Compound, Symmetry, Theory, Reflectivity at the dip wavelength [%]
Mg4Pt18Rh2ScTi, R3m, ML-r2SCAN, 61.2
MgAl4Bi2, Cmmm, ML-r2SCAN+rVV10, 67.4
TiInVZn intermetallic, P4mm, ML-r2SCAN, 49.6
NiZr4Mg5 intermetallic, P4/mmm, ML-r2SCAN, 54.2
Mg4ZnIn intermetallic, P4/mmm, ML-r2SCAN, 75.1
gallium osmium germanide (GaOsGe), P-62m, ML-r2SCAN, 40.6
Zn3Pd2, I4/mmm, ML-r2SCAN, 41.4
O8Pb3S8Y10Zn3, R-3m, ML-r2SCAN, 16.9
CaZnCu2In4 intermetallic, R-3m, ML-r2SCAN, 67.7
zirconium scandium sulfide (Zr5ScS6), C2/m, ML-r2SCAN+rVV10, 47.4
PuZn6, Pa-3, ML-r2SCAN, 56.7
NiMgCu, Cmcm, ML-r2SCAN, 50.1
SrIr3Sn2, P6/mmm, ML-r2SCAN, 45.4
Ba3GaAl12 intermetallic, P4/mmm, ML-r2SCAN, 62.2
SrCuSn2Hf intermetallic, Imm2, ML-r2SCAN, 43.5
PtZn2In intermetallic, P63/mmc, ML-r2SCAN, 48.7
calcium molybdenum aluminum carbide (CaMo2Al2C), P4/mmm, ML-r2SCAN, 43.7
Y5Ru4Al, P4/mmm, ML-r2SCAN, 40.5
calcium molybdenum boride (Ca2MoB2), P4/mbm, ML-r2SCAN, 39.2
YMgPtIn intermetallic, F-43m, ML-r2SCAN, 34.0
yttrium cobalt antimonide (YCo2Sb2), P4/nmm, ML-r2SCAN, 38.6
F3Mn12MoO24, C2/m, ML-r2SCAN+U, 19.0
lanthanum calcium indium silicide (LaCa4In8Si), P4mm, ML-r2SCAN, 56.6
Sc2MgNi4Sn3, P-4m2, ML-r2SCAN, 40.9
Sc8SbTe3S4, P4/mmm, ML-r2SCAN, 25.9
Zr6ON, P-31c, ML-r2SCAN, 48.7
La6VBi2Rh intermetallic, Fm-3m, ML-r2SCAN+rVV10, 41.6
CaAu2SnBi intermetallic, P21/m, ML-r2SCAN+rVV10, 52.3
Sr5ScAu6, Immm, ML-r2SCAN, 27.2
GeBiPRh4Au, I4mm, ML-r2SCAN+rVV10, 49.8
Sr2CaPd4Pt3 intermetallic, P-4m2, ML-r2SCAN, 44.8
GeIr12La9MnSc23, Fm-3m, ML-r2SCAN, 44.0